ML estimates for possibly hypothetical materials (not first-principles results)

Cs2PtS2 (space group Immm)
functional: ML-r²SCAN+rVV10
remark: without LO-TO splitting
highest phonon wavenumber at q = 0 (without LO–TO splitting): 328 cm-1

glassy (ZnO)₀.₆₃₂(MgO)₀.₃₁₆(Al₂O₃)₀.₀₅₃
functional: ML-r²SCAN+rVV10
remark: a learned potential made the glass
mass density (ρ): 4.46 g/cc

glassy (SiO₂)₀.₇₆(TiO₂)₀.₁₉₈(Al₂O₃)₀.₀₄₂
functional: ML-r²SCAN+rVV10
remark: a learned potential made the glass
mass density (ρ): 2.43 g/cc

MnP₂S₈ (space group P-1), Mn_{S}, in the growth that favours it most
functional: ML-r²SCAN+rVV10 with HSE06 band edges
remark: further charges may be stable
defect formation enthalpy with the Fermi energy at midgap: 1.68 eV

RbTl₂F₇ (space group Cmmm)
functional: ML-HSE06 hybrid DFT
estimated band gap Eg: 3.86 eV

Na2Ca2Si5O13 (space group Cmm2)
functional: ML-HSE06 hybrid DFT
estimated band gap Eg: 6.39 eV

Sc₅HfP₆ (space group C2/m)
functional: ML-DFT (PBEsol)
intrinsic resistivity at 300 K: 13.1 μΩ cm

glassy Ge₁₈Si₅Se₇₇
functional: ML-r²SCAN+D3
remark: a learned potential made the glass
energy of formation per atom: -0.14 eV per atom